Estimates for ideal, clean interfaces

According to ML-predicted r²SCAN+rVV10, a film of hexagonal Sm(0001) on cubic TiRu(110) has a work of separation of 3.31 J/m².
According to ML-predicted r²SCAN+rVV10, Pm-3m PdCu3(100) on P4/nmm LaOCl(001) (remark: this method failed a lab check: work of separation) has a work of separation of 0.52 J/m².
According to ML-predicted r²SCAN+rVV10, a film of perovskite KMgH3(110) on orthorhombic CsPbBr3(010) has a work of separation of 0.64 J/m².
At the ML-predicted r²SCAN+rVV10 level, a film of tetragonal Hf2Si(101) on cubic HoTl(110) shows a work of separation of 2.57 J/m².
At the ML-predicted r²SCAN+rVV10 level, a film of hexagonal Zr(0001) on B2 VTc(111) shows a work of separation of 4.72 J/m².
According to ML-predicted r²SCAN+rVV10, Fd-3m LaRh2(111) on Pm-3m LuMg(110) has a work of separation of 2.62 J/m².
At the ML-predicted r²SCAN+rVV10 level, a film of MoSi2-type TaNi2(110) on cubic TaN(100) shows a work of separation of 3.09 J/m².
According to ML-predicted r²SCAN+rVV10, Fm-3m La(111) on Fm-3m NbN(100) has a work of separation of 2.45 J/m².